Calculated results with some random noise added

A carbon atom occupying a silicon site next to a vacancy on the silicon site in silicon was studied in approximate HSE06, where its binding energy with the Fermi level at mid-gap equals 0.32 eV. The Mg_Al-Mg_Al pair in α-Al2O3 in R-3c was studied in approximate HSE06, where its pair binding energy for a Fermi level at the conduction band's bottom equals -0.32 eV. The Ta-on-Hf substitution paired with La substituting for Hf at nearest-neighbour distance in monoclinic HfO2 was studied in approximate HSE06, where its binding energy (positive if they attract) (La_Hf(-1) + Ta_Hf(0) → La_Hf–Ta_Hf(-1)) equals 0.1 eV. Within approximate HSE, an As atom occupying a Si lattice site paired with a vanadium atom occupying a Si lattice site in 4H-SiC is found to have a pairing energy for As_{Si}^• + vanadium_{Si}′ ⇌ (As_{Si}-vanadium_{Si})^× (> 0 is attractive) of 0.07 eV. A complex of a S_O substitution and Sn replacing a Si atom in α-quartz SiO2 was studied in approximate HSE06 (remark: the host may rearrange around S_O–Sn_Si(-1)), where its pair binding energy at total charge -1 equals 0.66 eV.